Surrogate-model predictions

1. GaSb (F-43m), Y migration by the vacancy mechanism, zinc-blende, on Ga's site, paired with a vacancy of Ga, charge -1: surrogate HSE06 migration barrier 2.05 eV
2. quartz-type GeO2, pair made of a titanium atom occupying a germanium lattice site and an yttrium atom occupying a germanium lattice site: surrogate HSE06 E_bind ((Ti_Ge–Y_Ge)¹⁻ from Ti_Ge⁰ + Y_Ge¹⁻, > 0 is attractive) 0.14 eV
3. α-quartz SiO2 (P3221), Na on Si's site next to interstitial Na: ML-predicted HSE06 E_bind ((Na_Si–Na_i)²⁺ from Na_Si¹⁺ + Na_i¹⁺, > 0 is attractive) 0.29 eV
4. wurtzite GaN (P63mc, hexagonal), pair made of a carbon atom occupying a nitrogen lattice site and a fluorine atom occupying a nitrogen lattice site: ML-HSE06 E_bind (E_F at midgap, > 0 is attractive) 1.12 eV
5. C (Fd-3m, cubic), pair made of chlorine in an interstitial position and chlorine in an interstitial position: surrogate HSE06 (remark: shallow levels aren't counted) double donor level (2+/1+) above E_v 1.36 eV
6. polar orthorhombic HfO2 (Pca21, orthorhombic), pair made of a calcium atom occupying a hafnium lattice site and a nitrogen atom occupying an oxygen lattice site: estimated HSE06 E_bind ((Ca_Hf–N_O)⁰ from Ca_Hf²⁻ + N_O²⁺, > 0 is attractive) 1.19 eV
7. theta-Al2O3, pair made of a sulfur atom occupying an oxygen lattice site and an aluminum vacancy: ML-estimated HSE06 (remark: shallow levels aren't counted) transition level (4+/3+) above E_v 0.69 eV
8. zinc blende BN, pair made of a fluorine atom occupying a nitrogen lattice site and a silicon atom occupying a nitrogen lattice site: estimated HSE06 (remark: shallow levels aren't counted) double donor level (2+/1+) above E_v 0.64 eV
9. wurtzite AlN (P63mc, hexagonal), pair made of a manganese atom occupying an aluminum lattice site and a tin atom occupying an aluminum lattice site: estimated HSE06 (remark: shallow levels aren't counted) triple donor level (3+/2+) above E_v 0.08 eV
10. 4H-SiC, pair made of a nitrogen atom occupying a carbon lattice site and lithium in an interstitial position: ML-HSE06 E_bind ((N_C–Li_i)⁰ from N_C¹⁺ + Li_i¹⁻, > 0 is attractive) 1.18 eV
11. periclase (MgO), pair made of an indium atom occupying a magnesium lattice site and nitrogen in an interstitial position: surrogate HSE06 (remark: shallow levels aren't counted) double donor level (2+/1+) above E_v 1.78 eV
12. Ge-I, pair made of a substitutional titanium dopant and vanadium in an interstitial position: estimated HSE06 E_bind (E_F at midgap, > 0 is attractive) 0.42 eV
13. zinc blende GaAs, pair made of gallium on the arsenic site and a sodium atom occupying a gallium lattice site: ML-predicted HSE06 E_bind (E_F at the CBM, > 0 is attractive) -1.01 eV
14. monoclinic ZrO2, pair made of a magnesium atom occupying a zirconium lattice site and a phosphorus atom occupying an oxygen lattice site: ML-predicted HSE06 (remark: shallow levels aren't counted) transition level (1+/3-) below E_c 2 eV
15. cubic Sc2O3, pair made of a zirconium atom occupying a scandium lattice site and hydrogen in an interstitial position: surrogate HSE06 (remark: shallow levels aren't counted) transition level (0/2-) above E_v 5.5 eV
16. monoclinic Ga2O3, pair made of an oxygen vacancy and copper in an interstitial position: ML-predicted HSE06 (remark: shallow levels aren't counted) transition level (1+/1-) above E_v 4.13 eV
17. zinc blende ZnSe (F-43m, cubic), pair made of an aluminum atom occupying a zinc lattice site and a niobium atom occupying a zinc lattice site: ML-estimated HSE06 (remark: shallow levels aren't counted) double donor level (2+/1+) below E_c 0.85 eV
18. ZB InP, pair made of an aluminum atom occupying an indium lattice site and hydrogen in an interstitial position: ML-HSE06 E_bind ((Al_In–H_i)¹⁻ from Al_In⁰ + H_i¹⁻, > 0 is attractive) 0.21 eV
19. cubic Y2O3, pair made of a fluorine atom occupying an oxygen lattice site and vanadium in an interstitial position: surrogate HSE06 E_bind ((F_O–vanadium_i)¹⁺ from F_O¹⁺ + vanadium_i⁰, > 0 is attractive) 0.16 eV
20. wurtzite BeO (P63mc, hexagonal), pair made of a hafnium atom occupying a beryllium lattice site and a silicon atom occupying a beryllium lattice site: ML-estimated HSE06 E_bind ((Hf_Be–Si_Be)³⁻ from Hf_Be¹⁻ + Si_Be²⁻, > 0 is attractive) 2.14 eV
21. LiTaO3 (R3c, rhombohedral), iodine interstitial migration, rhombohedral, q=-1: estimated r²SCAN migration barrier 1.17 eV
22. antiferrodistortive SrTiO3, pair made of a bromine atom occupying an oxygen lattice site and a sulfur atom occupying an oxygen lattice site: surrogate HSE06 (remark: shallow levels aren't counted) transition level (5+/3+) above E_v 1.22 eV
23. sinoite (Si2N2O), pair made of nitrogen on the oxygen site and a titanium atom occupying a silicon lattice site: ML-estimated HSE06 E_bind ((N_O–Ti_Si)⁰ from N_O⁰ + Ti_Si⁰, > 0 is attractive) -0.02 eV
24. bixbyite In2O3 (Ia-3, cubic), pair made of a phosphorus atom occupying an indium lattice site and chromium in an interstitial position: surrogate HSE06 E_bind ((P_In–Cr_i)¹⁺ from P_In⁰ + Cr_i¹⁺, > 0 is attractive) 1.63 eV
25. ZnTe (F-43m, cubic), cobalt interstitial migration, zinc-blende, q=+3: estimated HSE06 migration barrier 0.79 eV
26. rutile TiO2 (P42/mnm), F on O's site next to Re on Ti's site: ML-HSE06 (remark: shallow levels aren't counted) triple donor level (3+/2+) above E_v 2.4 eV
27. zinc-blende GaP (F-43m), Se on P's site next to Ti on Ga's site: ML-estimated HSE06 (remark: shallow levels aren't counted) double donor level (2+/1+) above E_v 0.39 eV
28. rhombohedral LaAlO3, pair made of a tin atom occupying a lanthanum lattice site and a zinc atom occupying an aluminum lattice site: ML-estimated HSE06 E_bind ((Sn_La–Zn_Al)²⁺ from Sn_La¹⁺ + Zn_Al¹⁺, > 0 is attractive) 0.29 eV
29. diamond cubic Si, pair made of chlorine in an interstitial position and vanadium in an interstitial position: estimated HSE06 (remark: shallow levels aren't counted) double donor level (2+/1+) above E_v 0.43 eV
30. fluorite CeO2, pair made of a beryllium atom occupying a cerium lattice site and a tungsten atom occupying a cerium lattice site: ML-estimated HSE06 (remark: shallow levels aren't counted) triple acceptor level (2-/3-) above E_v 3.49 eV
31. WS2 (P63/mmc, hexagonal), bromine interstitial migration, bulk 2H, q=-1: ML-estimated r²SCAN migration barrier 0.97 eV
32. TaN (P-6m2, hexagonal), migration of the Mn_N–V_N pair, WC-type: ML-r²SCAN migration barrier 4.42 eV